Surrogate-model predictions

When the cubic NiAl(111)/trigonal HfTe<sub>2</sub>(0001) interface is calculated with ML-r2SCAN+rVV10, the work of separation is 1.5 J m-2.

We ran ML-r2SCAN+rVV10 on the tetragonal Mo<sub>5</sub>Si<sub>3</sub>(100)/orthorhombic MgTi<sub>2</sub>O<sub>5</sub>(001) interface (remark: this method failed a lab check: work of separation) and found that its work of separation is 1.8 J m-2.

When the hexagonal Y<sub>5</sub>Ge<sub>3</sub>(0001)/hexagonal WS<sub>2</sub>(0001) interface is calculated with ML-r2SCAN+rVV10 (remark: this method failed a lab check: work of separation), the work of separation is 1.3 J m-2.

We ran ML-r2SCAN+rVV10 on Fd-3m YPt2(110) on P-4m2 Si3Ge(112) [diamond structure (110)] (remark: this method failed a lab check: work of separation) and found that its work of separation is 2.8 J m-2.

We ran ML-r2SCAN+rVV10 on I4/mcm CoSn2(110) on Pm-3m YMg(110) and found that its work of separation is 2.2 J m-2.

We ran ML-r2SCAN+rVV10 on P4/nmm CaHCl(001) on Pnma YFeO3(001) and found that its work of separation is 0.6 J m-2.

We ran ML-r2SCAN+rVV10 on the C49 ZrSi<sub>2</sub>(021)/monoclinic Bi<sub>2</sub>O<sub>3</sub>(010) interface (remark: this method failed a lab check: work of separation) and found that its work of separation is 0.8 J m-2.

When the TiSi2-type RuAl<sub>2</sub>(101)/tetragonal BiOI(001) interface is calculated with ML-r2SCAN+rVV10, the work of separation is 0.4 J m-2.